silver (P6₃/mmc, #194), isolated Nb solute atom | ML-DFT-r2SCAN | enthalpy of solution from the pure element: 1.84 eV
RaPtGaO(0 0 1) (P4/nmm, #129) | ML-DFT-r2SCAN | vacuum work function: 1.42 eV
Y₂Sc₅W₃N₁₃ (P3₁12, #151) | ML-DFT-HSE06 | electronic dielectric constant: 6.84
W₃Ga (Pm3̄n, #223), paired Ga-on-W and W-on-Ga antisites, charge: 0 | ML-DFT-r2SCAN | formation energy of a pair of neighbouring anti-site defects: 2.52 eV